Sr₂TiGe₂Te₈ is characterized by a room-temperature ML-estimated mean atomic volume of 32.9 Å³.
> what's the room-temperature ML-estimated band gap of Sn₀.₉₉Pb₀.₀₁S (tin lead sulfide)?
1.1 electronvolts
In contrast, BaSc₂Te₄ (barium scandium telluride) has an ML-estimated bulk modulus of 46 GPa.
Room-temperature ML-estimated shear modulus μ of Ca₁₀Cr₂Sb₆P: 28 gigapascals
The ML-estimated lattice constant a of Sr6Cr2HF6 (R-3) has a value of 5.559 Å.
Panel (b): NiAg₁.₉₄Na₀.₀₆O₂ (nickel silver sodium oxide), room-temperature ML-estimated Debye temperature 252 K.
TaSbRh has an ML-estimated Debye temperature of 236 K at room temperature.
ML-estimated lattice parameter (BaIrB (barium iridium boride) (P2₁3, no. 198)): 0.458 nm
The ML-estimated volume per atom of KLi2Sb is 25.3 Å³ per atom.
Right, the ML-estimated dielectric constant of PbTi0.9Hf0.1O3 is 83.
Hint: LiLu₀.₉₉₅B₀.₀₀₅F₄ has an ML-estimated atomic volume of 11.7 Å³ per atom.
Regarding the Ti-Nb compound Ti₃Nb₂, its ML-estimated mean atomic volume is 18.28 Å³/atom.